Estimates, from a fitted model

ML-estimated atomic volume Ω [Å³]
NpSbO: 19.86
UMnS: 17.71
CrUInO₆: 12.07
USb₂Sn: 27.4
Ba4ThH6W3O18: 13.71
UFeC₆O₁₄: 14.79
Rb₂UAg₂Se₄: 28.9
ThBAu (No. 194): 18.56
Rb2PoCl6: 30.5
ThNaSnSe₃: 28.1
CaV2(NpN5)2: 12.57
UGe₂Ir₂: 17.33
CH₄U₂S₁₀: 21.4
Bi₂U₂O₉: 14.94
UV₂Ba₂O₁₀: 16.24
ThTePb: 29.7
HoPo₀.₉As₀.₁: 30.1
BiTh2N10H3: 13.06
HgAm₂O₂F₃: 15.14
ThTe₀.₈Ru₀.₂SO₇: 14.56
ThSiH₂As₂O₈ (No. 33): 13.02
UZnIn2Au3: 20.5
Sm₂U₂Se₉: 24.4
U₂Ir₂Mg: 20.6